Surrogate-model predictions for known or invented materials:

1. EuCuNiF7 (space group C2): ML-r2SCAN+U average speed of sound 2.6 km/s
2. P21/m TiS3(001) on Pbca PdS2(001): ML-r2SCAN+rVV10 interfacial dipole shift 0.1 eV
3. Mg3P3N7 (space group P2/c): ML-r2SCAN + SOC VB spin-splitting coefficient α 0.000 eV Å
4. CuNi₄BiPdO₉ (space group Cmcm): ML-r2SCAN modulus of hydrostatic compression 166 GPa